Properties predicted by machine learning for possibly hypothetical materials (not simulated directly).

Calculations on CaIn2SnO6 (R3) (at 300 K) with ML-r2SCAN meta-GGA yield an isotopically pure lattice thermal conductivity of 10 W/(m K).

With ML-r2SCAN+U, we obtain for Ca2Mg6ZnF18 (P42/mnm) (at 300 K) an isotopically pure lattice thermal conductivity of 6 W/(m K).

With ML-r2SCAN+rVV10, we obtain for MgBeC (P4/nmm) (temperature: 300) a mean lattice thermal conductivity with one isotope of each element at 300 K by the Boltzmann equation in r2SCAN of 24 W/(m K).

Calculations on RbSbTeO6 (Pnma) (300 K) with ML-r2SCAN meta-GGA yield an isotopically pure lattice thermal conductivity of 4 W/(m K).